At the ML-DFT (r2SCAN) level, C8H8O2 (space group P-1) (at 300 K) shows an isotopically pure lattice thermal conductivity of 2.5 W m-1 K-1.
At the ML-r2SCAN+rVV10 level, SbAsS3 (space group Pnma) shows an electron band mass of 0.4 mₑ.
At the ML-DFT (r2SCAN) level, the (110) face of niobium iridium antimonide (NbIrSb) (space group F4̄3m) shows an adsorption energy E_ads of S at the r2SCAN level of -2.3 eV.
According to ML-r2SCAN+rVV10, a-AsTeSe (atomic ratio As:Te:Se = 20:12:68) (remark: a learned potential made the glass) has a mass density of 4.5 g/cm3.